Machine-learning estimates, not calculations

Pt5Se4(001) grown on Ti3B4(001) by ML-predicted r2SCAN+rVV10 -> ideal work of separation 2.9 J/m²
MgCu2(111) grown on Fe3Al(100) by ML-predicted r2SCAN+rVV10 -> ideal work of separation 3.32 J/m²